Machine-learning estimates, not calculations

When fcc Cu(110)/monoclinic Sr2Ru3O10(100) is calculated with ML-estimated r2SCAN+rVV10, the work of interfacial separation is 1.8 J m⁻².

We ran ML-estimated r2SCAN+rVV10 on hexagonal CuS(0001)/hexagonal Zr5Al3C(10-10) and found that its work of interfacial separation is 3 J m⁻².

We ran ML-estimated r2SCAN+rVV10 on Mo2C(110) covered by Nb(110) (remark: this method has passed no lab check, and failed one on pairs that react) and found that its work of separation (WoS) is 4.5 J m⁻².

We ran ML-estimated r2SCAN+rVV10 on body-centered cubic Mo(100)/tetragonal W2B(001) and found that its work of interfacial separation is 5.6 J m⁻².

When W-ended WC(0001) covered by Ca(111) is calculated with ML-estimated r2SCAN+rVV10 (remark: this method has passed no lab check, and failed one on pairs that react), the work of separation (WoS) is 2.3 J m⁻².

When orthorhombic HfSi(001)/H-phase Ti2AlN(0001) is calculated with ML-estimated r2SCAN+rVV10, the work of interfacial separation is 3.9 J m⁻².

We ran ML-estimated r2SCAN+rVV10 on body-centered cubic Ta(100)/A15 Nb3Te(100) and found that its work of interfacial separation is 4.3 J m⁻².

When cubic ScNiSb(110)/rhombohedral InF3(10-14) is calculated with ML-estimated r2SCAN+rVV10, the work of interfacial separation is 2.3 J m⁻².

When H-phase Ti2AlN(0001)/orthorhombic PtF4(010) is calculated with ML-estimated r2SCAN+rVV10 (remark: this method failed a lab check: work of separation), the work of interfacial separation is 7.2 J m⁻².

When tetragonal ZnSnP2(100)/monoclinic HfSe3(001) is calculated with ML-estimated r2SCAN+rVV10, the work of interfacial separation is 0.2 J m⁻².

We ran ML-estimated r2SCAN+rVV10 on pyrochlore Lu2Sn2O7(110)/rhombohedral CdCN2(01-12) and found that its work of interfacial separation is 1 J m⁻².

We ran ML-estimated r2SCAN+rVV10 on tetragonal Ir3Si(101)/anti-ThCr2Si2-type La2BiO2(103) and found that its work of interfacial separation is 2.1 J m⁻².

When full-Heusler Co2MnAl(111)/cubic BAs(111)A is calculated with ML-estimated r2SCAN+rVV10 (remark: this method failed a lab check: work of separation), the work of interfacial separation is 3.8 J m⁻².

We ran ML-estimated r2SCAN+rVV10 on cubic RuTe2(110)/chalcopyrite CuInTe2(110) and found that its work of interfacial separation is 1 J m⁻².

We ran ML-estimated r2SCAN+rVV10 on cubic AlP(110)/tetragonal ZnGeP2(101) and found that its work of interfacial separation is 1.2 J m⁻².

When cubic SrTiO3(110)/orthorhombic Sb2S3(100) is calculated with ML-estimated r2SCAN+rVV10, the work of interfacial separation is 0.5 J m⁻².

When Sn(100) on LaAlO3(11−20) (rhombohedral perovskite structure) is calculated with ML-estimated r2SCAN+rVV10 (remark: this method failed a lab check: a work of adhesion's change between two substrates), the work of separation (WoS) is 0.7 J m⁻².

When fcc Cu(111)/cubic Fe(111) is calculated with ML-estimated r2SCAN+rVV10, the work of interfacial separation is 3.4 J m⁻².

When Pnma TiSi(001) on Pm-3m LuMg(100) is calculated with ML-estimated r2SCAN+rVV10, the work of interfacial separation is 2.7 J m⁻².

When R-3m Bi4Se3(0001) on R-3m KErS2(10-11) is calculated with ML-estimated r2SCAN+rVV10 (remark: this method failed a lab check: work of separation), the work of interfacial separation is 0.3 J m⁻².

When Immm CsO(010) on P21/m ZrS3(001) is calculated with ML-estimated r2SCAN+rVV10, the work of interfacial separation is 0.4 J m⁻².

When cubic TaC(100)/cubic YMg(110) is calculated with ML-estimated r2SCAN+rVV10, the work of interfacial separation is 2.6 J m⁻².

We ran ML-estimated r2SCAN+rVV10 on cubic TaC(100)/B1 NdSb(100) and found that its work of interfacial separation is 1.3 J m⁻².

We ran ML-estimated r2SCAN+rVV10 on tetragonal ZnGeAs2(110)/cubic Si(100) and found that its work of interfacial separation is 1.8 J m⁻².

We ran ML-estimated r2SCAN+rVV10 on cubic V3Si(110)/orthorhombic Nb2B3(010) and found that its work of interfacial separation is 4.8 J m⁻².

We ran ML-estimated r2SCAN+rVV10 on cubic TiN(100)/B2 TbZn(110) and found that its work of interfacial separation is 2 J m⁻².

We ran ML-estimated r2SCAN+rVV10 on P6/mmm ScB2(11-20) on P42/mnm MgH2(101) (remark: this method failed a lab check: work of separation) and found that its work of interfacial separation is 1.9 J m⁻².

We ran ML-estimated r2SCAN+rVV10 on C15 PrPt2(110)/M'-type GdTaO4(001) (remark: this method failed a lab check: work of separation) and found that its work of interfacial separation is 1.5 J m⁻².

When Im-3m Li(111) on P-6m2 MoP(10-11) is calculated with ML-estimated r2SCAN+rVV10, the work of interfacial separation is 2.5 J m⁻².

We ran ML-estimated r2SCAN+rVV10 on Pa-3 PdAs2(100) on F-43m VFeSb(100) (remark: this method failed a lab check: work of separation) and found that its work of interfacial separation is 2.8 J m⁻².

When Ibam Ba2ZnBi2(010) on Aea2 Si2CN4(100) is calculated with ML-estimated r2SCAN+rVV10, the work of interfacial separation is 0.7 J m⁻².

We ran ML-estimated r2SCAN+rVV10 on corundum-structured In2O3(01−12) covered by Pb(111) (remark: this method failed a lab check: a work of adhesion's change between two substrates) and found that its work of separation (WoS) is 0.9 J m⁻².